Crystal; Theory; Remark; Result
junction between InAlAs (87.5% In) and ZnCdTe (75% Zn) on a (001) Zn0.125Cd0.875Se substrate; ML-HSE06 + SOC; this method failed a lab check; conduction band offset of Zn0.75Cd0.25Te with respect to In0.875Al0.125As 1.23 eV
junction between AlSb and In0.375Al0.625As0.6875Sb0.3125 on a (110) GaSb substrate; ML-HSE06 + SOC; this method failed a lab check; conduction band offset of In0.375Al0.625As0.6875Sb0.3125 with respect to AlSb -0.66 eV
AlP0.1875Sb0.8125/In0.5625Ga0.4375As on InP(001); ML-HSE06 + SOC; this method failed a lab check; conduction band offset of In0.5625Ga0.4375As with respect to AlP0.1875Sb0.8125 -0.86 eV
junction between GaAs and Zn0.0625Cd0.25Mg0.6875Se on a (001) GaAs substrate; ML-HSE06 + SOC; this method failed a lab check; conduction band offset of Zn0.0625Cd0.25Mg0.6875Se with respect to GaAs 0.10 eV
junction between In0.625Al0.375As0.625Sb0.375 and InPSb (56.25% Sb) on a (001) In0.125Al0.875Sb substrate; ML-HSE06 + SOC; this method failed a lab check; conduction band offset of InP0.4375Sb0.5625 with respect to In0.625Al0.375As0.625Sb0.375 -0.10 eV
junction between GaAsSb (6.25% Sb) and Al0.25Ga0.75As0.8125Sb0.1875 on a (001) GaAs substrate; ML-HSE06 + SOC; this method failed a lab check; conduction band offset of Al0.25Ga0.75As0.8125Sb0.1875 with respect to GaAs0.9375Sb0.0625 0.27 eV
Si0.9375Sn0.0625/Si0.59375Ge0.40625 on Si(110); ML-HSE06 + SOC; this method failed a lab check; conduction band offset of Si0.59375Ge0.40625 with respect to Si0.9375Sn0.0625 0.17 eV
junction between In0.25Al0.75As0.5625P0.4375 and InAs on a (001) AlP substrate; ML-HSE06 + SOC; this method failed a lab check; conduction band offset of InAs with respect to In0.25Al0.75As0.5625P0.4375 -0.56 eV
junction between In0.125Al0.6875Ga0.1875As and Cd0.375Mg0.625S0.875Te0.125 on a (110) InP0.9375Sb0.0625 substrate; ML-HSE06 + SOC; this method failed a lab check; conduction band offset of Cd0.375Mg0.625S0.875Te0.125 with respect to In0.125Al0.6875Ga0.1875As -0.18 eV
junction between Al0.25Ga0.75As0.6875P0.3125 and GaAs on a (110) GaAs substrate; ML-HSE06 + SOC; this method failed a lab check; conduction band offset of GaAs with respect to Al0.25Ga0.75As0.6875P0.3125 -0.28 eV
junction between AlAsSb (68.75% Sb) and GaAsSb (81.25% Sb) on a (001) InP substrate; ML-HSE06 + SOC; this method failed a lab check; conduction band offset of GaAs0.1875Sb0.8125 with respect to AlAs0.3125Sb0.6875 -0.14 eV
Si0.09375Ge0.90625/Si0.875Ge0.125 on Ge(110); ML-HSE06 + SOC; this method failed a lab check; conduction band offset of Si0.875Ge0.125 with respect to Si0.09375Ge0.90625 -0.38 eV
junction between InAsP (18.75% P) and GaAsSb (87.5% Sb) on a (001) InAs substrate; ML-HSE06 + SOC; this method failed a lab check; conduction band offset of GaAs0.125Sb0.875 with respect to InAs0.8125P0.1875 0.64 eV
junction between AlGaN (12.5% Al) and ZnO on a (10−10) GaN substrate; ML-HSE06 + SOC; this method failed a lab check; conduction band offset of ZnO with respect to Al0.125Ga0.875N -0.49 eV
junction between InAlAs (31.25% In) and InAlP (18.75% In) on a (001) GaAs0.375Sb0.625 substrate; ML-HSE06 + SOC; this method failed a lab check; conduction band offset of In0.1875Al0.8125P with respect to In0.3125Al0.6875As -0.34 eV
junction between Al0.6875Ga0.3125As0.6875P0.3125 and In0.1875Ga0.8125As0.25P0.75 on a (110) GaP substrate; ML-HSE06 + SOC; this method failed a lab check; conduction band offset of In0.1875Ga0.8125As0.25P0.75 with respect to Al0.6875Ga0.3125As0.6875P0.3125 0.29 eV